Within ML-r²SCAN, Ca2In2O5 (Ima2) is found to have a valence-band Fröhlich constant of 3.1.
BaLa2Se4 (I-42d) was studied in ML-r²SCAN, where its valence-band Fröhlich constant equals 1.9.
GaAsP2Pb (C2) was studied in ML-r²SCAN, where its valence-band Fröhlich constant equals 0.20.
Sr2VO4 (P2_1/c) was studied in ML-r²SCAN, where its valence-band Fröhlich constant equals 9.
Ca4P2Se (I-42d) was studied in ML-r²SCAN+rVV10 and r²SCAN, where its valence-band Fröhlich constant equals 1.3.
Within ML-r²SCAN, Al(BrO3)3 (Cc) is found to have a valence-band Fröhlich constant of 8.
Within ML-r²SCAN, BaCeOH4 (Pbcm) is found to have a valence-band Fröhlich constant of 4.
ordered AlAs0.5P0.5 (P-4m2) was studied in ML-r²SCAN+rVV10 and r²SCAN, where its valence-band Fröhlich constant equals 0.31.
Within ML-r²SCAN+U, Mg2Te3O8 (Cm) is found to have a valence-band Fröhlich constant of 6.
Within ML-r²SCAN, BaLaCuSe3 (Pnma) is found to have a valence-band Fröhlich constant of 2.0.
Within ML-r²SCAN+rVV10 and r²SCAN, LiCdInS3 (Cm) is found to have a valence-band Fröhlich constant of 1.6.
Rb4SiO4 (rubidium orthosilicate) (I-4) was studied in ML-r²SCAN, where its valence-band Fröhlich constant equals 14.
Ca2CdZn2Se5 (Imm2) was studied in ML-r²SCAN+rVV10 and r²SCAN, where its valence-band Fröhlich constant equals 1.7.
Within ML-r²SCAN+rVV10 and r²SCAN, Au2Ga2Te3Se (C2) is found to have a valence-band Fröhlich constant of 0.29.
Within ML-r²SCAN, BaCdAs2O7 (P-1) is found to have a valence-band Fröhlich constant of 9.
Within ML-r²SCAN, In(IO3)3 (indium iodate) (P6_3) is found to have a valence-band Fröhlich constant of 9.